Neural-network predictions for known or invented materials (not first-principles results)

| formula | theory | remark | valence band step from the second layer to the first layer [eV] |
|---|---|---|---|
| junction between Hg0.125Zn0.375Cd0.5S0.4375Se0.5625 and InAs grown on InP(001) | ML-HSE06 + spin-orbit coupling | this method failed a lab check | -1.01 |
| junction between GaSb and GaAs grown on AlAs0.125Sb0.875(001) | ML-HSE06 + spin-orbit coupling | this method failed a lab check | 0.23 |
| junction between Si0.0625Ge0.9375 and Si0.9375Ge0.0625 grown on Si0.25Ge0.75(110) | ML-HSE06 + spin-orbit coupling | this method failed a lab check | 0.59 |
| junction between In0.8125Al0.1875As and In0.9375Al0.0625As0.4375P0.5625 grown on In0.375Al0.625As(001) | ML-HSE06 + spin-orbit coupling | this method failed a lab check | 0.21 |
| junction between In0.5625Ga0.4375As and In0.4375Al0.3125Ga0.25As grown on InAs0.25P0.75(001) | ML-HSE06 + spin-orbit coupling | this method failed a lab check | 0.13 |
| In0.125Al0.875As0.4375P0.5625/ZnS0.1875Se0.8125 on Si0.4375Ge0.5625(001) | ML-HSE06 + spin-orbit coupling | this method failed a lab check | 0.35 |
| In0.0625Al0.3125Ga0.625P/In0.125Ga0.875As0.5625P0.4375 on GaP(001) | ML-HSE06 + spin-orbit coupling | this method failed a lab check | -0.65 |
| junction between Ge and Hg0.3125Zn0.6875S0.375Se0.625 grown on Al0.25Ga0.75As(110) | ML-HSE06 + spin-orbit coupling | this method failed a lab check | 1.25 |
| junction between Si0.75Ge0.125Sn0.125 and Si0.8125Ge0.1875 grown on Si(001) | ML-HSE06 + spin-orbit coupling | this method failed a lab check | 0.42 |
| junction between In0.75Al0.25As0.5P0.5 and In0.0625Ga0.9375Sb grown on InP(001) | ML-HSE06 + spin-orbit coupling | this method failed a lab check | -1.19 |
| InAs/In0.1875Al0.8125As0.75Sb0.25 on GaAs(001) | ML-HSE06 + spin-orbit coupling | this method failed a lab check | 0.24 |
| junction between Al0.0625Ga0.9375As0.5Sb0.5 and AlAs0.125P0.875 grown on GaAs(001) | ML-HSE06 + spin-orbit coupling | this method failed a lab check | 1.48 |